{"compound": "graphite/monolayer GaSe", "method": "ML-r2SCAN+rVV10 with HSE06 band edges", "remark": "this method failed a lab check", "n-type Schottky barrier height [eV]": 1.2}